Task: estimate the ML-r²SCAN result for Sc and La on each other's sites in LaScO₃ (lanthanum scandium oxide) (space group Pnma) (charge: 0).
Answer: energy to exchange two nearby atoms 3.34 eV

Task: estimate the ML-r²SCAN result for Ga and Ge on each other's sites in Ba1 Ga1 Ge1 (space group P6̄m2) (charge: 0).
Answer: energy to exchange two nearby atoms 0.20 eV